formula & theory & remark & CBM of the second layer relative to the first layer [eV] \\
\hline
In0.3125Al0.3125Ga0.375As0.25Sb0.75/In0.25Al0.75As0.5625Sb0.4375 on InP(001) & ML-HSE06 + SOC & this method failed a lab check & 0.2 \\
interface of GaAs$_{0.0625}$Sb$_{0.9375}$ with In$_{0.5625}$Al$_{0.4375}$P, (001) orientation, at the in-plane lattice constant of InAs & ML-HSE06 + SOC & this method failed a lab check & 0.0 \\
interface of AlAs$_{0.625}$Sb$_{0.375}$ with In$_{0.125}$Al$_{0.875}$Sb, (110) orientation, at the in-plane lattice constant of InP & ML-HSE06 + SOC & this method failed a lab check & -0.2 \\
interface of Cd$_{0.375}$Mg$_{0.625}$S$_{0.25}$Se$_{0.75}$ with In$_{0.3125}$Ga$_{0.6875}$As, (001) orientation, at the in-plane lattice constant of InP & ML-HSE06 + SOC & this method failed a lab check & -0.6 \\